Within ML-r2SCAN+rVV10 with HSE06 band edges, Ir (001)/PbF2 (111) (fluorite type) is found to have a ΦBn of 3.01 eV.

a-Ni79C21 (2.440 g/cc) was studied in ML-r²SCAN (remark: a learned potential made the glass), where its εs equals 16.0.

A lanthanum substitutional on copper (La(Cu)) in YCuTe2 (space group #156) (optimal growth conditions for forming the defect) was studied in ML-r2SCAN+rVV10 with HSE06 band edges (remark: further charges may be stable), where its formation energy with the Fermi level at midgap equals 3.01 eV.

Within ML-r2SCAN with HSE06 band edges, La on Al's site in AlAs (space group F-43m) (in the growth that favours it most) (remark: further charges may be stable) is found to have a formation energy with the Fermi level at midgap of 2.57 eV.

CuAu (101)/TiSi-terminated Ti5Si3 (0001) (Mn5Si3 type) was studied in ML-r2SCAN+rVV10 (remark: this method failed a lab check), where its interface separation energy equals 2.92 J/m².

A neutral vacant indium site (Va(In)) in CaLa9In2 (space group #166) (In-rich) was studied in ML-r²SCAN, where its E_f equals 2.63 eV.

Phosphorus dissolved at low concentration in indium (space group #166) was studied in ML-r2SCAN+rVV10, where its solution energy referenced to the solute's elemental chemical potential equals 0.71 eV.

Within an ML model of the study of adsorption in HSE06 (starting from r2SCAN+rVV10's structures), the (001) surface of EuZnIn2Sn (space group I4mm) is found to have an E_ads(O) from HSE06 of -0.26 eV.

ScPtGa2 (space group #63) was studied in ML-r²SCAN, where its mean linear CTE at 300 K equals 11.5 ×10⁻⁶ K⁻¹.

A (010) slab of K2Ir3Zn2As (space group #63) was studied in ML-r²SCAN, where its work function equals 1.64 eV.

Within ML-r2SCAN+rVV10 with HSE06 band edges, hexagonal WC (10-10)/tetragonal ScVO4 (100) (remark: this method failed a lab check) is found to have a ΦBn of 0.74 eV.

Within ML-HSE06, a zirconium substitutional on lanthanum (Zr(La)) in La2WO6 (space group #19) (remark: further charges may be stable) is found to have a (0/+1) thermodynamic transition level above the valence band edge of 3.86 eV.

A (111) slab of CuNiS2 (space group #53) was studied in ML-r²SCAN, where its work function equals 5.48 eV.

MgAlF6 (space group #225) was studied in ML-r²SCAN, where its ΔEf equals -3.26 eV per atom.

Within ML-RPBE, the (10-110) surface of Rb5CN4 (space group R-3m) is found to have a N adsorption energy (RPBE) of 1.23 eV.

Within ML-r2SCAN+U+rVV10, potassium sulfate (space group #227) is found to have a rigidity modulus of 21.7 GPa.

A (0001) slab of Tl3(B12H12)Cl (space group #166) was studied in ML-r2SCAN+rVV10, where its E_vac − E_VBM equals 6.73 eV.

Within an ML model of a learned potential, melt-quenched amorphous Ge8As6Ga58Te28 is found to have a density of 5.06 g cm⁻³.

Within ML-r2SCAN+rVV10, a (01-11) slab of CaZn2P2 (space group #164) is found to have a surface formation energy of 0.70 J/m².

Within ML-r2SCAN+rVV10, Ga (010)/TiSi (110) (FeB type) (remark: this method failed a lab check) is found to have an interface separation energy of 2.06 J/m².

Within ML-r2SCAN with HSE06 band edges, Ru2Si on β-Ga2O3(010) (remark: this method failed a lab check) is found to have a ΦBn of 0.57 eV.

Os4Ga2Al2Ge3 (space group #116) (temperature: 300) was studied in ML-r²SCAN, where its average LTC at 300 K excluding isotope scattering, from r2SCAN Boltzmann transport calculations equals 2.63 W/mK.

hexagonal Zn (0001)/HfO2 (010) [Pbca] was studied in ML-r2SCAN+rVV10 with HSE06 band edges (remark: this method failed a lab check), where its ΦBn equals 1.31 eV.

Within ML-HSE06, Ba2MoF8 (space group #12) is found to have a predicted band gap of 2.44 eV.

Within an ML model of a dielectric-dependent hybrid+SOC, the junction between La0.5Bi0.5Ga0.5Y0.5O3 and SrZrO3, strained to PbZr0.25Sn0.75O3 (001) (remark: this method failed a lab check) is found to have a ΔEc (second layer relative to the first layer) of 0.94 eV.

Within ML-r2SCAN+rVV10, SnAsBSe4 (space group P21) is found to have an electron effective mass of 0.51 m_0.

Within ML-r²SCAN, Nb5Ga3Sn2Au5 (space group F-43m) is found to have a mean linear CTE at 300 K of 8.0 ×10⁻⁶ K⁻¹.

C8H14CoO12 (space group #2) was studied in ML-r²SCAN, where its predicted band gap equals 1.60 eV.

Within ML-HSE06+SOC, the junction between In0.5625Al0.4375As0.125P0.875 and Ge, strained to GaAs (001) (remark: this method failed a lab check) is found to have a ΔEc (second layer relative to the first layer) of -0.23 eV.

Within ML-r²SCAN, a (100) slab of Tl2GeSe3 (space group #2) is found to have an E_vac − E_VBM of 5.06 eV.

A zirconium substitutional on yttrium (Zr(Y)) in yttrium carbonate (space group #199) was studied in ML-r2SCAN with HSE06 band edges (remark: further charges may be stable), where its (0/+1) thermodynamic transition level above the valence band edge equals 5.34 eV.

Within ML-r²SCAN, melt-quenched amorphous 55.5HfO2–39.8SnO2–4.7Y2O3 (mol%) (remark: a learned potential made the glass) is found to have an εs of 17.1.